Estimates for ideal, clean interfaces

Formula & Method & Remark & Work of separation [J/m²] \\
\hline
tetragonal V₃S(101)/orthorhombic Mo₂C(010) interface & ML-r²SCAN+rVV10 & - & 4.92 \\
hexagonal MgTe(112̄0)/cubic La₂Sn₂O₇(100) interface & ML-r²SCAN+rVV10 & - & 1.11 \\
cubic LiGa(111)/hexagonal Ta₂GaC(0001) interface & ML-r²SCAN+rVV10 & - & 2.57 \\
hexagonal WN(0001)/cubic Ni(111) interface & ML-r²SCAN+rVV10 & - & 5.53 \\
cubic SrMg(111)/cubic NdMg₂(111) interface & ML-r²SCAN+rVV10 & - & 1.65 \\
P4/mmm CoPt(100) on P63mc CdBr2(0001) & ML-r²SCAN+rVV10 & this method failed a lab check: work of separation & 0.56 \\
tetragonal W₅Si₃(110)/hexagonal Ti(101̄0) interface & ML-r²SCAN+rVV10 & - & 4.78 \\
Fe(110) bonded to Si₃N₄(0001) (β-silicon nitride structure) & ML-r²SCAN+rVV10 & this method failed its lab check & 3 \\
P21 Te2O5(001) on P-3m1 SnS2(0001) & ML-r²SCAN+rVV10 & - & 0.18 \\
tetragonal NbGa₃(101)/tetragonal Nb₅Ge₃(110) interface & ML-r²SCAN+rVV10 & - & 3.89 \\
CoAl(110) bonded to TiO₂(001) (brookite structure) & ML-r²SCAN+rVV10 & this method failed a lab check: a work of adhesion's change between two substrates & 1.48 \\
trigonal MgI₂(011̄1)/cubic CdS(110) interface & ML-r²SCAN+rVV10 & - & 0.31 \\